Estimates, from a fitted model

Columns: ML-estimated fundamental gap [eV]; ML-estimated heat of formation [eV per atom]
MgCd2NiSe4 is 1.4, -0.73
Cu2GeS1.65Se1.35 is 1.3, -0.34
Mn0.89Zn0.11TiO3 is 2.4, -2.82
FeHSeO5 is 2.4, -1.13
Fe3SnTe3Se is 0.51, -0.24
La4GeBr6 is 0.72, -1.97
Sc0.99Y0.01AlTe3 is 1.0, -1.02
Mn1.91Cu0.09O3 is 1.6, -1.97
Ba0.2Sr0.8Bi4Te7 is 0.28, -0.44
Rb2ZrCl4I2 is 2.9, -1.95
Y0.1Gd1.9TeO2 is 2.3, -3.22
CsYMgSe3 is 2.9, -1.83
Na0.5Li1.5SeO4 is 5.2, -1.63
Bi1.98As0.02Te2Se [R-3m] is 0.26, -0.21
K2ZnSnSe4 [Pc] is 2.2, -0.98
RbMo4AsO15 is 2.7, -1.92
K4HgI6 [P4/mnc] is 3.1, -1.30
LiZn0.7Mg0.3P is 2.0, -0.74
Mg4Ta4V2O19 is 3.2, -2.96
CuSiTe is 1.1, -0.10
Cu0.36Fe0.64SeO3 is 2.4, -1.13
K2PtSe10 is 1.5, -0.45
NiO2(SN)2 is 2.4, -0.37
Sr2YAg5S6 is 2.0, -1.18
Ca2Al3Ge3HO13 is 5.7, -2.76
BSe is 2.8, -0.39
Cs2Na0.9Li0.1LuBr6 is 5.9, -2.15
H2FeSeO5 is 2.7, -1.13
Cs3Nb3S4I4 is 1.0, -1.28
AgBi0.95In0.05SeO is 1.0, -0.68
CaMg2P2 is 2.1, -1.12
KNa2B2As3 is 1.6, -0.27